hexagonal Ni-Sn-Bi compound Ni<sub>3</sub>SnBi (P-6m2) | ML-r²SCAN | bulk modulus B<sub>0</sub>: 128 GPa
tetragonal ordered Zr<sub>1.5</sub>Ti<sub>0.5</sub>Cu (P4mm) | ML-r²SCAN | bulk modulus B<sub>0</sub>: 117 GPa
TlAg3TiTe4 (P-43m), (210) surface | ML-r2SCAN+rVV10 | ionisation energy: 4.99 eV
monolayer WSSe (Se side down) on Fe(110) | ML-r2SCAN+rVV10 with HSE06 band edges (remark: this method failed a lab check) | φ<sub>Bn</sub>: 0.94 eV
a-Te<sub>0.51</sub>Y<sub>0.49</sub>O<sub>1.528</sub>N<sub>0.151</sub> | ML-r²SCAN (remark: a learned potential made the glass) | form. energy: -2.32 eV per atom
TiN(001) on Sc2O3(110) (bixbyite structure) | ML-r2SCAN+rVV10 with HSE06 band edges | φ<sub>Bn</sub>: 1.50 eV
film of hexagonal scandium diboride (10-11) on cubic sodium chloride (110), fit 3 | ML-r2SCAN+rVV10 with HSE06 band edges (remark: this method failed a lab check) | φ<sub>Bn</sub>: 1.69 eV
orthorhombic ZnIn<sub>2</sub>SnN<sub>4</sub> (zinc indium tin nitride) (Pmn2<sub>1</sub>), (120) surface | ML-r²SCAN | ionisation energy: 5.30 eV
In<sub>x</sub>Ga<sub>1−x</sub>As (x = 0.25)/Al<sub>0.625</sub>Ga<sub>0.375</sub>As<sub>0.75</sub>Sb<sub>0.25</sub>, (001) orientation, at the in-plane lattice constant of GaAs | ML-HSE06 + SOC (remark: this method failed a lab check) | CBO (second layer relative to the first layer): 0.48 eV
tetragonal Hf<sub>4</sub>ZrN<sub>4</sub> (hafnium zirconium nitride) (I4/m) | ML-r²SCAN | bulk modulus B<sub>0</sub>: 234 GPa
tetragonal Nb<sub>5</sub>Se<sub>4</sub> (100)/rhombohedral bismuth selenide (0001) interface | ML-r2SCAN+rVV10 (remark: this method failed a lab check) | ideal work of separation (W<sub>sep</sub>): 0.29 J/m²
rhombohedral zinc hexafluorostannate (01-12)/hexagonal cadmium sulfide (10-10) interface | ML-r2SCAN+rVV10 (remark: this method failed a lab check) | ideal work of separation (W<sub>sep</sub>): 0.48 J/m²